compound  method  unrelaxed W_sep [J/m^2]
IrO2(110)/ML ZrS2  ML-r2SCAN+rVV10  0.37
monolayer MoTe2 on VN(100)  ML-r2SCAN+rVV10  0.61
ZrSiS/ML PtTe2  ML-r2SCAN+rVV10  0.33
monolayer BiOI on Ca2N  ML-r2SCAN+rVV10  1.36
Pt(111)/ML antimonene  ML-r2SCAN+rVV10  2.00
VTe2/ML arsenene  ML-r2SCAN+rVV10  0.26
monolayer α-In2Se3 (tetrahedral In down) on TiC(100)  ML-r2SCAN+rVV10  0.34
NbC(100)/ML WSi2N4  ML-r2SCAN+rVV10  0.43